Approximate values from a learned model for possibly hypothetical materials (not first-principles results).

ML-r2SCAN run on CuCa2MnS4 (space group I-42m) finished: plasma frequency = 1.56 eV
ML-r2SCAN run on Hf3AlO (space group Cmcm) finished: plasma frequency = 3.71 eV
ML-r2SCAN run on Fe12SiCo5 (space group Immm) finished: plasma frequency = 4.95 eV
ML-r2SCAN run on BeCoGa (space group Imma) finished: plasma frequency = 3.89 eV
ML-r2SCAN run on LiRhV2S4 (space group P-3m1) finished: plasma frequency = 1.35 eV
ML-r2SCAN run on Mg3NbTa3N8 (space group Amm2) finished: plasma frequency = 2.91 eV
ML-r2SCAN run on LiBaMg11 (space group C2/m) finished: plasma frequency = 4.23 eV
ML-r2SCAN run on Ba8RhGa2 (space group C2/m) finished: plasma frequency = 1.45 eV
ML-r2SCAN run on Co3AuNi (space group R-3m) finished: plasma frequency = 6.21 eV
ML-r2SCAN run on MnAu5 (space group Cm) finished: plasma frequency = 6.03 eV
ML-r2SCAN run on Pd6In5Ga (space group C2/m) finished: plasma frequency = 6.57 eV
ML-r2SCAN+rVV10 run on FeRhSb6 (space group C2/m) finished: plasma frequency = 1.24 eV
ML-r2SCAN run on La6RhIr2N (space group R3) finished: plasma frequency = 1.85 eV
ML-r2SCAN run on CuSi2Sb3 (space group Cc) finished: plasma frequency = 1.10 eV
ML-r2SCAN+rVV10, from the Fermi surface run on KPd11Ga20 (space group P-3m1) finished: mean plasma frequency = 4.60 eV
ML-r2SCAN run on Zr2Ru4GaAl3 (space group P-4m2) finished: plasma frequency = 3.63 eV